Task: estimate the ML-r²SCAN+rVV10 result for double-layer NbRhTe4 (remark: this method failed a lab check).
Answer: ideal work of separation 0.367 J m⁻²

Q: What does ML-r²SCAN+rVV10 give for double-layer InBr3 (remark: this method failed a lab check)?
A: The ideal work of separation is 0.176 J m⁻².

Task: estimate the ML-r²SCAN+rVV10 result for double-layer CuCl (remark: this method failed a lab check).
Answer: ideal work of separation 0.292 J m⁻²

Task: estimate the ML-r²SCAN+rVV10 result for bilayer CdCl2 (remark: this method failed a lab check).
Answer: ideal work of separation 0.181 J m⁻²

Q: What does ML-r²SCAN+rVV10 give for double-layer WCu2Se4 (remark: this method failed a lab check)?
A: The ideal work of separation is 0.311 J m⁻².

Task: estimate the ML-r²SCAN+rVV10 result for double-layer NbPtTe5 (remark: this method failed a lab check).
Answer: ideal work of separation 0.350 J m⁻²

Q: What does ML-r²SCAN+rVV10 give for double-layer TaInTe3 (remark: this method failed a lab check)?
A: The ideal work of separation is 0.319 J m⁻².

Q: What does ML-r²SCAN+rVV10 give for double-layer NiC4N2F8O4 (remark: this method failed a lab check)?
A: The ideal work of separation is 0.182 J m⁻².

Task: estimate the ML-r²SCAN+rVV10 result for double-layer VRuTe4 (remark: this method failed a lab check).
Answer: ideal work of separation 0.383 J m⁻²

Task: estimate the ML-r²SCAN+rVV10 result for double-layer Ni2Te (remark: this method failed a lab check).
Answer: ideal work of separation 0.492 J m⁻²

Q: What does ML-r²SCAN+rVV10 give for double-layer GaP (remark: this method failed a lab check)?
A: The ideal work of separation is 0.354 J m⁻².

Task: estimate the ML-r²SCAN+rVV10 result for double-layer ZrCl2 (remark: this method failed a lab check).
Answer: ideal work of separation 0.251 J m⁻²